Approximate values: calculated results with some random noise added.

Going by approximate r²SCAN (VASP, relaxed), the segregation energy from the bulk for substitutional Ga on Si site 1 (2 Pt and 2 Si neighbors) in layer 1 of the a-Pt$_{0.50}$Si$_{0.50}$/Si interface (sample 2) should be -0.74 eV.
If approximate HSE06 (VASP, unrelaxed) is used for the As-for-Si substitution at plane 4, site 4 (4-fold coordinated by Si) in a-Ti$_{0.50}$Si$_{0.50}$-on-Si contact sample 14, the resulting segregation energy from the bulk is about -0.4 eV.
The approximate r²SCAN (Ansatz, on VASP's structure) functional places the segregation energy from the bulk for the Al-for-Si substitution at plane 3, site 1 (4-fold coordinated by Si) in a-Ti$_{0.50}$Si$_{0.50}$-on-Si contact sample 2 at -1.17 eV.
If you need the segregation energy from the bulk for S for Si in plane 2 (site 1, with 4 Si as neighbours) at a contact of amorphous Ti0.50Si0.50 on Si, wide sample 3, approximate r²SCAN (VASP, relaxed) gives about -1.6 eV.
